Properties predicted by machine learning for known or invented materials.

With ML-HSE06, we obtain for HoWB4 [Pbam] (remark: 4f levels left out) an estimated band gap of 0.35 eV.
With ML-HSE06, we obtain for AlYTe2 [Pmmn, orthorhombic] an estimated band gap of 0.00 eV.
With ML-G0W0 with spin-orbit coupling, we obtain for Ba6Ho2Al4O15 [P2/c] (remark: 4f levels left out) an estimated band gap of 6.44 eV.
Calculations on Tb2Mn2O7 [Fd-3m] with ML-HSE06 (remark: 4f levels left out) yield an estimated band gap of 2.67 eV.